Surrogate-model predictions

crystal	symmetry	case	functional	result
monoclinic ZrO₂	-	F–vacancy complex (Fᵢ–V_Zr)	ML-DFT-HSE06	binding energy Eb for V_Zr′′ + Fᵢ′ → (V_Zr–Fᵢ)′′′ (positive if bound) 1.5 eV
monoclinic HfO₂	P2₁/c	Cu–As complex (Cuᵢ–As_O)	ML-predicted DFT-HSE06	binding energy Eb for As_O• + Cuᵢ•• → (As_O–Cuᵢ)••• (positive if bound) 0.23 eV
β-Ga₂O₃	C2/m	K–C complex (Kᵢ–Cᵢ)	ML-predicted DFT-HSE06	binding energy Eb for neutral pair from neutral constituents (positive if bound) 0.4 eV
tungstenite (WS₂)	P6₃/mmc	Nb–F complex (Nb_W–F_S)	surrogate DFT-HSE06	binding energy Eb for neutral pair from neutral constituents (positive if bound) 1.61 eV
alpha-Al₂O₃	R3̄c	In–Cl complex (In_Al–Cl_O)	ML-estimated DFT-HSE06	binding energy Eb for EF at the CBM (positive if bound) 1.19 eV
zinc-blende GaAs	F-43m	Re on Ga's site next to Te on As's site	ML-estimated DFT-HSE06	binding energy Eb for EF at the CBM (positive if bound) 0.61 eV
ZrSiO₄	I4₁/amd	H–Ta complex (Hᵢ–Ta_Si)	ML-DFT-HSE06	binding energy Eb for Ta_Si× + Hᵢ′ → (Ta_Si–Hᵢ)′ (positive if bound) 1.17 eV
HfSiO4	I41/amd	Al on Hf's site next to As on Hf's site	ML-DFT-HSE06	binding energy Eb for Al_Hf× + As_Hf• → (Al_Hf–As_Hf)• (positive if bound) 0.26 eV
low quartz (SiO₂)	-	Y–S complex (Y_Si–S_O)	surrogate DFT-HSE06	binding energy Eb for S_O• + Y_Si• → (S_O–Y_Si)•• (positive if bound) 3.55 eV
bixbyite In₂O₃	Ia3̄	O–K complex (Oᵢ–K_In)	ML-DFT-HSE06	binding energy Eb for K_In′′ + Oᵢ× → (K_In–Oᵢ)′′ (positive if bound) 0.51 eV
InGaZnO₄	P2/m	Sn–Ge complex (Sn_In–Ge_Ga), ordered alloy phase	ML-predicted DFT-HSE06	binding energy Eb for neutral pair from neutral constituents (positive if bound) -0.36 eV
ordered Hf₀.₅Zr₀.₅O₂	Pc	vacancy–Lu complex (V_Hf–Lu_Hf), ordered alloy phase	surrogate DFT-HSE06	binding energy Eb for Lu_Hf′ + V_Hf′ → (Lu_Hf–V_Hf)′′ (positive if bound) 0.05 eV